Within ML-r2SCAN+rVV10, amorphous As28Ge20Te52 (remark: a learned potential made the glass) is found to have a mass density of 5.26 g/cm^3.

Within ML-r²SCAN, Be₃MgTa₂ (P4/mmm) is found to have a plasma frequency of 4.08 eV.

Within ML-r2SCAN+rVV10, NiC₁₂H₁₂ (C2/c) is found to have an effective mass (holes) of 4.2 m_e.

double-layer AuI was studied in ML-r2SCAN+rVV10 (remark: this method failed a lab check), where its work of adhesion (Wad) equals 0.262 J/m².

Al₂Co₅Fe₂O₁₀ (P3m1) was studied in ML-r2SCAN+U, where its estimated bandgap energy equals 1.21 eV.

Within ML-r²SCAN, the Ac₂B₁₀CaO₁₉ (1 0 0) surface (C2) (from the bulk band edges) is found to have an E_vac − E_VBM of 7.09 eV.

Sb(0001) on HfSiO4(101) (zircon structure) was studied in ML-r2SCAN+rVV10 (remark: this method failed a lab check), where its separation work equals 0.46 J/m².

MgTi on amorphous ZrO2 was studied in ML-r²SCAN (remark: a learned potential made the glass; this method failed a lab check), where its EWF equals 3.59 eV.

Within ML-HSE06 with spin–orbit coupling, the Si₁₋ₓGeₓ (x = 0.40625)/InₓAl₁₋ₓAs (x = 0.0625) heterojunction on a (001) GaAs substrate (remark: this method failed a lab check) is found to have a valence band offset Ev(Si₀.₅₉₃₇₅Ge₀.₄₀₆₂₅) − Ev(In₀.₀₆₂₅Al₀.₉₃₇₅As) of 0.67 eV.

Ge₂S₂Sb₂Se₂Te (P3̄m1) was studied in ML-HSE06+D3, where its heat of formation equals -0.19 eV atom⁻¹.

Ca₂CrSiO₇·3H₂O (R3) was studied in ML-r2SCAN+rVV10, where its bulk modulus B equals 64 GPa.

Within ML-r2SCAN+rVV10, Ag₃CsLa₂Te₅ (Cmcm) (for T = 300 K) is found to have a phonon thermal conductivity of the isotopically pure crystal of 0.67 W/mK.

Within ML-RPBE, the FeO₄Os (1 0 0) surface (Cmmm) is found to have a *OOH adsorption energy ΔE from RPBE of 3.81 eV.

Within ML-r²SCAN, the (111) surface of Ni3Pt (Pm-3m) is found to have an Ead of N using r²SCAN of -0.13 eV.

Within ML-GGA-PBEsol, NbW₃ (Fm3̄m) is found to have an electron-phonon resistivity at 300 K of 4.30 micro-ohm cm.

the Cu(100)–ML SnSe₂ interface was studied in ML-r2SCAN+rVV10 with HSE06 band edges (remark: this method failed a lab check), where its n-type SBH equals 0.14 eV.

Within ML-r²SCAN, B₅NbPd₄ (P4/mmm) is found to have a plasma frequency of 5.04 eV.

Within ML-r²SCAN, AgHf₃Mg₃Rh₁₂Sr (F4̄3m) is found to have a shear modulus μ of 69 GPa.

ordered Rb₁.₅Li₀.₅OsO₄ (P3̄m1) was studied in ML-r²SCAN, where its effective mass (holes) equals 17.1 m_e.

Sc3La3Al2 (Pmmm) was studied in ML-r²SCAN, where its plasma frequency equals 2.77 eV.

the Al₀.₁₂₅Ga₀.₈₇₅As₀.₈₁₂₅Sb₀.₁₈₇₅/GaAs₁₋ₓPₓ (x = 0.625) heterojunction on a (001) InP substrate was studied in ML-HSE06 with spin–orbit coupling (remark: this method failed a lab check), where its conduction band offset Ec(GaAs₀.₃₇₅P₀.₆₂₅) − Ec(Al₀.₁₂₅Ga₀.₈₇₅As₀.₈₁₂₅Sb₀.₁₈₇₅) equals 0.10 eV.

Within ML-r2SCAN with HSE06 band edges, Cd on an AlGaN₂(101̄0) substrate (remark: this method failed a lab check) is found to have an n-type SBH of 1.95 eV.

the Ti(Re) alloy at 650 K was studied in ML-r²SCAN, where its free energy of grain boundary segregation equals -0.44 eV.

Fe(110)/B-terminated aluminium diboride-structured VB₂(0001) was studied in ML-r2SCAN+rVV10 (remark: this method failed a lab check), where its separation work equals 5.05 J/m².